Estimated by a model fitted to DFT

Task: estimate the surrogate r²SCAN+rVV10 result for a Ti(10-10) [P63/mmc]/YSi2(103) [I41/amd] junction.
Answer: ideal work of separation 3.4 J/m²